ML-r2SCAN+rVV10 gives amorphous La71B13Hf10Al6 oxynitride with 17% N (remark: a learned potential made the glass) a formation energy of -3.21 eV/atom. ML-r2SCAN+rVV10 with HSE06 band edges gives substitutional Ni on the Se site in SSe3Zn4 [I-42m, tetragonal] (remark: further charges may be stable) a transition level above valence band (+1/0) of 0.97 eV. ML-DFT-r2SCAN predicts that the Au_Mg–Mg_Au double antisite in Au3MgPd3 [P63/m, hexagonal] (charge: 0) has an energy to exchange two nearby atoms of 0.61 eV. ML-HSE06+SOC predicts that GaAs0.875P0.125/GaAs0.8125P0.1875 on In0.375Ga0.625P(001) (remark: this method failed a lab check) has an electron barrier from the first layer into the second of 0.03 eV. ML-HSEsol predicts that H2HgO2Sr2 [C2/m, monoclinic] has a predicted band gap of 3.88 eV. ML-DFT-r2SCAN gives a neutral N vacancy in BeZn2N2 [P-3m1] (N-rich) a formation energy of 0.88 eV. ML-RPBE predicts that the (11-22) surface of SrGaGe [P3m1] has an adsorption energy of H by RPBE of -0.15 eV. ML-r2SCAN+rVV10 predicts that AgGaS4Sr2 [I-42m, tetragonal] has a formation energy of -1.51 eV per atom. ML-r2SCAN+rVV10 with HSE06 band edges gives a tin dioxide (100)/yttrium oxyfluoride (0001) junction a valence offset (film less substrate) of -0.57 eV. ML-r2SCAN with HSE06 band edges predicts that Sn on In's site in InGaO3 [P63/mmc] (remark: further charges may be stable) has a transition level above valence band (+1/0) of 3.26 eV. ML-DFT-r2SCAN gives Ba3HgO4 [Pmn21, orthorhombic] a formation energy of -2.15 eV per atom. ML-DFT-r2SCAN predicts that AgSbSnTe4 [Imma, orthorhombic] (remark: without LO-TO splitting) has a highest zone-center phonon of 167 cm⁻¹. ML-DFT-r2SCAN gives Ag4Ga6S8Sb5Se4 [C2/m, monoclinic] a mean lattice thermal conductivity with one isotope of each element at 300 K by the Boltzmann equation in r2SCAN of 1.34 W/(m K). ML-r2SCAN with HSE06 band edges predicts that the molybdenum disilicide–H-terminated diamond(100) interface (remark: this method failed a lab check) has an electron barrier of 4.91 eV. ML-DFT-HSE06 predicts that La3Nb3O22Ti5 [Pnma, orthorhombic] has an electronic permittivity of 5.01. ML-r2SCAN with HSE06's shift predicts that amorphous Si59Al23Ti18 oxide (remark: a learned potential made the glass; this method failed a lab check) has a predicted Tauc gap of 4.59 eV. ML-DFT-r2SCAN gives K2La3Se2 [R-3m, rhombohedral] a shear modulus of 8.7 GPa. ML-r2SCAN+U gives the (01-11) surface of Mn3Ti2WO9 [P3c1] a surface energy of 1.25 J/m². ML-r2SCAN+rVV10 with HSE06 band edges predicts that an Al-on-Ge antisite in AlAs3CdGe [Pc, monoclinic] (defect formation energy minimized over growth conditions) (remark: further charges may be stable) has a formation energy with Fermi level in mid gap of -0.06 eV. ML-r2SCAN+rVV10 gives the bismuth(0001)/single-layer molybdenum ditelluride contact a unrelaxed work of separation of 0.30 J/m². ML-DFT-r2SCAN gives BiMo2O4RbS4 [R-3, rhombohedral] an electron effective mass of 1.59 electron masses. ML-DFT-r2SCAN predicts that Cu3Al on amorphous ZrO2 with 2 O/nm² between them (remark: a learned potential made the glass) has a unrelaxed work of separation of 2.70 J/m². ML-DFT-r2SCAN gives AsPd5Pt6 [Amm2, orthorhombic] a phonon-limited resistivity at 300 K of 32.2 μΩ cm. ML-DFT-r2SCAN predicts that AuSn on CdTe(110) has an interface energy of 0.53 J/m².